Estimated by a model fitted to DFT

Crystal, Symmetry, System, Method, Remark, Result
zinc-blende ZnSe, -, Ca_Zn-Cl_Se complex, ML-HSE06, -, binding energy (positive if they attract) (Fermi level at the conduction band's bottom) 0.3 eV
diamond (C), -, "extra, interstitial Cu atom beside S on the C site", surrogate HSE06, -, binding energy (Fermi level at the conduction band's bottom) 2.47 eV
ZrO2, -, "Sc_Zr-V_Zr pair in the -5 charge state, tetragonal", estimated r2SCAN, -, diffusion barrier 2.82 eV
diamond-cubic Ge, Fd-3m, interstitial Be and substitutional Sn on the Ge site side by side, estimated HSE06, shallow levels aren't counted, thermodynamic +2/0 level above the valence band 0.33 eV
alpha-Al2O3, R-3c, Ga_Al-K_Al complex, ML-HSE06, -, binding energy (positive if they attract) (Ga_Al(0) + K_Al(+2) → Ga_Al–K_Al(+2)) 0.21 eV
CaF2, Fm-3m, Zn substituting for Ca as a nearest neighbour of one As atom in place of a host F atom, ML-HSE06, -, E_B (neutral) 1.66 eV
β-Si3N4, -, In atom occupying a Si site next to Ti replacing a Si atom, ML-HSE06, -, binding energy of the 0 complex 0.11 eV
3C-silicon carbide, "F-43m, No. 216", defect pair of Se replacing Si and vanadium at an interstitial site, ML-predicted DFT-HSE06, -, E_bind (isolated defects minus complex) for Se(Si) (q = +2) + vanadium(i) (q = +1) -> (Se(Si)-vanadium(i)) (q = +3) -0.67 eV
monoclinic HfO2, P21/c, Lu in place of one Hf atom next to a Mg atom occupying a Hf site, ML-HSE06, -, binding energy of the 0 complex 0.74 eV
TiO2, P42/mnm, "Ge migration by the interstitial mechanism, rutile, charge +2", estimated r2SCAN, -, migration barrier 0.79 eV
zinc-blende GaSb, F-43m, complex of a B atom occupying a Ga site and a Sb vacancy, estimated HSE06, -, binding energy for all-neutral constituents 0.04 eV
h-BN, -, Y on the B sublattice adjacent to a single Sr atom replacing B, ML-estimated HSE06, shallow levels aren't counted, transition level above valence band (0/-1) 2.67 eV
wurtzite BeO, -, P_O–V_O pair in the 0 charge state, ML-r2SCAN, -, energy barrier for diffusion (excluding formation) 3.82 eV
ZrSiO4, I41/amd, "+5 state of interstitial Sb, zircon-type", estimated r2SCAN, -, migration energy 1.92 eV
antiferrodistortive SrTiO3, -, Al_Sr-Li_i pair, ML-predicted HSE06, -, binding energy (positive if they attract) (Fermi level at the host's own trapped hole's level) 0.27 eV
zinc-blende GaP, -, C on P's site next to a vacancy of Ga, ML-estimated HSE06, shallow levels aren't counted, -1/-2 thermodynamic level (from VBM) 0.92 eV